Task: estimate the ML-r2SCAN+rVV10 result for K2Rb6NaLi3V4Te16 [Fddd].
Answer: electron DOS mass mde 2.8 mₑ